{"formula": "cubic K₃S₄SnTl", "sg": "P4̄3n, #218", "xc": "ML-r2SCAN+rVV10", "shear modulus [GPa]": 10}
{"formula": "Ca(110)/AgCuS(010) stack", "xc": "ML-r2SCAN+rVV10", "remark": "this method failed a lab check", "work of separation [J/m²]": 2.5}
{"formula": "a-ZrZnO₃ deposited on 1L-WS₂", "xc": "ML-r2SCAN with hybrid band edges", "remark": "a learned potential made the glass; this method failed a lab check", "electron barrier [eV]": 1.5}
{"formula": "LiBr(100)/Pd(111) stack", "xc": "ML-r2SCAN+rVV10", "remark": "this method failed a lab check", "work of separation [J/m²]": 0.9}
{"formula": "Y2TeSe", "sg": "R-3m", "xc": "ML-HSE06", "estimated band gap [eV]": 0.0}
{"formula": "orthorhombic B₂BeO₄(110)", "sg": "Pmn2₁, #31", "case": "from the bulk band edges", "xc": "ML-r2SCAN", "ionization energy [eV]": 8.3}
{"formula": "orthorhombic CrIn₄O₁₂W", "sg": "Aem2, #39", "case": "In on the W site (In(W)), under the most favorable growth conditions for the defect", "xc": "ML-r2SCAN with HSE06 band edges", "remark": "further charges may be stable", "formation energy with Fermi level in mid gap [eV]": 4.0}
{"formula": "orthorhombic dichromium carbide", "sg": "Pnma, #62", "xc": "ML-r2SCAN, from the Fermi surface", "mean plasma frequency [eV]": 2.2}
{"formula": "orthorhombic CaGaPtSr(140)", "sg": "Amm2, #38", "xc": "ML-BEEF-vdW, on RPBE's structures", "adsorption energy of H by BEEF-vdW [eV]": -0.4}
{"formula": "W₅Si₃(110)/Zn₃Mo₂O₉(001) stack", "xc": "ML-r2SCAN+rVV10", "remark": "this method failed a lab check", "work of separation [J/m²]": 1.9}
{"formula": "orthorhombic BF₆FeSr₂", "sg": "Cmce, #64", "case": "missing F atom (V(F)), under the most favorable growth conditions for the defect", "xc": "ML-r2SCAN with HSE06 band edges", "remark": "further charges may be stable", "formation energy with Fermi level in mid gap [eV]": 1.6}
{"formula": "monoclinic CdMnScTe₃", "sg": "P2₁/m, #11", "xc": "ML-r2SCAN", "energy of formation [eV/atom]": -0.8}